In7Ge2P7 (R3m) by ML-DFT (r2SCAN) (remark: without LO-TO splitting) → highest Γ-point phonon frequency 346 cm⁻¹
Fe₄Ga₂Cr₅LiO₂₀ (C2/m, #12) by ML-r2SCAN+U (remark: without LO-TO splitting) → highest Γ-point phonon frequency 763 cm⁻¹
ordered Sr₀.₂₅Ca₀.₇₅O (Cmmm, #65) by ML-r2SCAN+U (remark: without LO-TO splitting) → highest Γ-point phonon frequency 480 cm⁻¹
SrAg₂GeTe₄ (I-4, #82) by ML-r2SCAN+rVV10 (remark: without LO-TO splitting) → highest Γ-point phonon frequency 210 cm⁻¹
Hf₃Tm₄Y₂N₉ (Immm, #71) by ML-DFT (r2SCAN) (remark: without LO-TO splitting) → highest Γ-point phonon frequency 612 cm⁻¹
Sn₂CdZr₂Rb₂Se₉ (C2/c, #15) by ML-r2SCAN+rVV10 (remark: without LO-TO splitting) → highest Γ-point phonon frequency 247 cm⁻¹
PdZnMgO₄ (Imma, #74) by ML-DFT (r2SCAN) (remark: without LO-TO splitting) → highest Γ-point phonon frequency 645 cm⁻¹
Y₄TeSeO₄ (P-31c, #163) by ML-DFT (r2SCAN) (remark: without LO-TO splitting) → highest Γ-point phonon frequency 530 cm⁻¹
Zr₄ZnN₆ (Cmcm, #63) by ML-DFT (r2SCAN) (remark: without LO-TO splitting) → highest Γ-point phonon frequency 757 cm⁻¹
Ca₅P₃O₁₂I (P6₃/m, #176) by ML-DFT (r2SCAN) (remark: without LO-TO splitting) → highest Γ-point phonon frequency 1137 cm⁻¹
Fe₂Mn₃Li₃₀Cs₆O₂₄ (C2/c, #15) by ML-r2SCAN+U (remark: without LO-TO splitting) → highest Γ-point phonon frequency 721 cm⁻¹
Dy2Ti4O11 (Fm-3) by ML-DFT (r2SCAN) (remark: without LO-TO splitting) → highest Γ-point phonon frequency 800 cm⁻¹
GaCaSeF (P4/nmm, #129) by ML-DFT (r2SCAN) (remark: without LO-TO splitting) → highest Γ-point phonon frequency 324 cm⁻¹
AlPd₂ (Pnma, #62) by ML-DFT (r2SCAN) (remark: without LO-TO splitting) → highest Γ-point phonon frequency 323 cm⁻¹
MnMg₃Se₄ (I-42m, #121) by ML-DFT (r2SCAN) (remark: without LO-TO splitting) → highest Γ-point phonon frequency 295 cm⁻¹
Ba₅Ta₃O₁₂Cl (I4₁, #80) by ML-DFT (r2SCAN) (remark: without LO-TO splitting) → highest Γ-point phonon frequency 846 cm⁻¹
SrMgSe2 (Pnma) by ML-r2SCAN+rVV10 (remark: without LO-TO splitting) → highest Γ-point phonon frequency 329 cm⁻¹
ZrSrN₂ (Pnnm, #58) by ML-HSEsol (remark: without LO-TO splitting) → highest Γ-point phonon frequency 765 cm⁻¹
NiRa₂O₂Br₂ (C2/m, #12) by ML-HSEsol (remark: without LO-TO splitting) → highest Γ-point phonon frequency 608 cm⁻¹
Sr₂Tl₂O₅ (Cmc2₁, #36) by ML-DFT (r2SCAN) (remark: without LO-TO splitting) → highest Γ-point phonon frequency 556 cm⁻¹
NaSmTiO4 (P4/nmm) by ML-DFT (r2SCAN) (remark: without LO-TO splitting) → highest Γ-point phonon frequency 881 cm⁻¹
InCuBa₂S₄ (P2₁/m, #11) by ML-DFT (r2SCAN) (remark: without LO-TO splitting) → highest Γ-point phonon frequency 339 cm⁻¹
FeAlN₂ (I-42d, #122) by ML-DFT (r2SCAN) (remark: without LO-TO splitting) → highest Γ-point phonon frequency 752 cm⁻¹
HfAgSi₂O₇ (C2, #5) by ML-DFT (r2SCAN) (remark: without LO-TO splitting) → highest Γ-point phonon frequency 1059 cm⁻¹